Estimates, from a fitted model

# ML-estimated hardness [gigapascals]; ML-estimated formation enthalpy [eV/atom]; ML-estimated thermal conductivity λ [W m⁻¹ K⁻¹]; ML-estimated volume per atom [Å³]
Sn₀.₀₅Si₀.₉₅ | 9.0, -0.02, 33.8, 20.8
YTa₆ | 3.71, 0.05, 14.8, 19.83
CeB₅.₈₉Cu₀.₃₁ | 27.7, -0.53, 20.2, 10.01
PrGa₆ | 3.70, -0.38, 20.0, 19.89
LiPd₃ | 1.65, -0.27, 54, 14.13
PtAl₃ | 7.4, -0.68, 21.5, 15.50
Pd₅Se₄ | 2.55, -0.32, 12.3, 18.50
B₂Te (space group P6/mmm, no. 191) | 9.3, -0.01, 43.3, 14.72